Surrogate-model predictions for possibly hypothetical materials:

With ML-r2SCAN, we obtain for Cs2Sr3Nb2CdGeO12 (space group P-1) a bulk modulus of 65 GPa.
Calculations on Ti6MnP2 (space group #189) with ML-r2SCAN yield a bulk modulus of 138 GPa.
Calculations on Na3Sr2Li3B10O20 (space group P-1) with ML-r2SCAN yield a bulk modulus of 57 GPa.
Calculations on Tb3Th (space group #62) with ML-r2SCAN yield a bulk modulus of 41 GPa.
With ML-r2SCAN, we obtain for VPd3Ga2 (space group #123) a bulk modulus of 160 GPa.
Calculations on Sc2Ru2C3 (space group #12) with ML-r2SCAN yield a bulk modulus of 188 GPa.
Calculations on Mg13Nb2CrGa3Pd9 (space group #8) with ML-r2SCAN yield a bulk modulus of 91 GPa.
With ML-r2SCAN, we obtain for SrCuZn6 (space group #123) a bulk modulus of 61 GPa.